Estimates for ideal, clean interfaces

ML-estimated r2SCAN+rVV10 predicts that a CuPd(110) coating on Zr-terminated ZrB$_{2}$(0001) (remark: this method has passed no lab check, and failed one on pairs that react) has a work of separation of 4.63 J m-2.

ML-estimated r2SCAN+rVV10 predicts that a cubic TaN(100)/cubic BaNbO$_{3}$(100) junction has a work of separation of 1.69 J m-2.

ML-estimated r2SCAN+rVV10 predicts that a rocksaline MgMoN$_{2}$(10-12)/orthorhombic CuSbS$_{2}$(001) junction has a work of separation of 0.88 J m-2.

ML-estimated r2SCAN+rVV10 predicts that a cubic Sr$_{3}$SnO(110)/fcc Cu(110) junction has a work of separation of 1.39 J m-2.

ML-estimated r2SCAN+rVV10 predicts that a MAX-phase Zr$_{2}$InN(10-10)/rhombohedral Pd$_{20}$Te$_{7}$(11-20) junction has a work of separation of 2.4 J m-2.

ML-estimated r2SCAN+rVV10 gives a cubic LaH$_{2}$(110)/fcc Al(110) junction a work of separation of 1.44 J m-2.

ML-estimated r2SCAN+rVV10 predicts that a trigonal MgBr$_{2}$(0001)/rhombohedral KErS$_{2}$(0001) junction has a work of separation of 0.19 J m-2.

ML-estimated r2SCAN+rVV10 gives a rhombohedral Ti$_{8}$C$_{5}$(01-12)/half-Heusler LiAlSi(100) junction (remark: this method failed a lab check: work of separation) a work of separation of 3.18 J m-2.

ML-estimated r2SCAN+rVV10 predicts that Im-3m Cs(100) on F-43m LiAlSi(100) (remark: this method failed a lab check: work of separation) has a work of separation of 1.09 J m-2.

ML-estimated r2SCAN+rVV10 predicts that Y(0001) on AlN(11−20) (wurtzite structure) (remark: this method failed its lab check) has a work of separation of 2.38 J m-2.

ML-estimated r2SCAN+rVV10 gives a hexagonal Nb$_{2}$GaC(0001)/trigonal ZrS$_{2}$(0001) junction (remark: this method failed a lab check: work of separation) a work of separation of 2.45 J m-2.

ML-estimated r2SCAN+rVV10 gives P42/mnm MoO2(101) on Fm-3m Pd(111) a work of separation of 2.46 J m-2.

ML-estimated r2SCAN+rVV10 gives a tetragonal ThOSe(001)/orthorhombic PdF$_{4}$(100) junction a work of separation of 1.52 J m-2.

ML-estimated r2SCAN+rVV10 predicts that a fcc Cu(111)/rock-salt HgPo(110) junction has a work of separation of 1.85 J m-2.

ML-estimated r2SCAN+rVV10 gives P21/m Ir4Si5(001) on Cmce LaOS(110) (remark: this method failed a lab check: work of separation) a work of separation of 1.62 J m-2.

ML-estimated r2SCAN+rVV10 predicts that a spinel ZnRh$_{2}$O$_{4}$(111)/tetragonal RbAlF$_{4}$(100) junction has a work of separation of 1.02 J m-2.

ML-estimated r2SCAN+rVV10 predicts that a hexagonal ZnO(11-20)/rocksaline MgMoN$_{2}$(0001) junction has a work of separation of 2.26 J m-2.

ML-estimated r2SCAN+rVV10 predicts that Fm-3m La(110) on P2/c ScTaO4(010) (remark: this method failed a lab check: work of separation) has a work of separation of 1.36 J m-2.

ML-estimated r2SCAN+rVV10 predicts that a rhombohedral Sb(0001)/tetragonal Sr$_{2}$TiO$_{4}$(001) junction (remark: this method failed a lab check: work of separation) has a work of separation of 0.37 J m-2.

ML-estimated r2SCAN+rVV10 gives a rhombohedral Bi$_{4}$Se$_{3}$(0001)/413 MAX phase AlTi$_{4}$N$_{3}$(0001) junction a work of separation of 3.35 J m-2.

ML-estimated r2SCAN+rVV10 gives P63/mmc Hf(10-10) on P-3m1 Ni2In3(10-10) a work of separation of 3.51 J m-2.

ML-estimated r2SCAN+rVV10 gives a hexagonal Ru(10-10)/tetragonal Cu$_{2}$WS$_{4}$(001) junction (remark: this method failed a lab check: work of separation) a work of separation of 1.96 J m-2.

ML-estimated r2SCAN+rVV10 gives a D03 LaMg$_{3}$(111)/rock-salt KF(100) junction (remark: this method failed a lab check: work of separation) a work of separation of 0.48 J m-2.

ML-estimated r2SCAN+rVV10 gives a bcc Li(100)/cubic KCl(100) junction (remark: this method failed a lab check: work of separation) a work of separation of 0.21 J m-2.

ML-estimated r2SCAN+rVV10 gives a rhombohedral Y$_{2}$C(0001)/rhombohedral BaSiF$_{6}$(11-20) junction (remark: this method failed a lab check: work of separation) a work of separation of 0.68 J m-2.

ML-estimated r2SCAN+rVV10 predicts that a hexagonal Hf$_{5}$Ge$_{3}$(0001)/rhombohedral RbHoS$_{2}$(0001) junction (remark: this method failed a lab check: work of separation) has a work of separation of 0.82 J m-2.

ML-estimated r2SCAN+rVV10 gives F-43m GaN(110) on F-43m SiGe(110) a work of separation of 1.95 J m-2.

ML-estimated r2SCAN+rVV10 predicts that a cubic HfB$_{12}$(100)/rhombohedral NaTlO$_{2}$(10-14) junction (remark: this method failed a lab check: work of separation) has a work of separation of 1.47 J m-2.

ML-estimated r2SCAN+rVV10 gives an antiperovskite Ti$_{3}$InN(111)/spinel Mg$_{2}$GeO$_{4}$(111) junction (remark: this method failed a lab check: work of separation) a work of separation of 3.55 J m-2.

ML-estimated r2SCAN+rVV10 gives Fm-3m Au(110) on P-3m1 ThCu2P2(0001) (remark: this method failed a lab check: work of separation) a work of separation of 1.67 J m-2.

ML-estimated r2SCAN+rVV10 predicts that an orthorhombic VB(010)/cubic CoSi$_{2}$(110) junction has a work of separation of 4.56 J m-2.

ML-estimated r2SCAN+rVV10 predicts that a C15 HfMo$_{2}$(110)/cubic Sc$_{3}$InN(100) junction has a work of separation of 3.02 J m-2.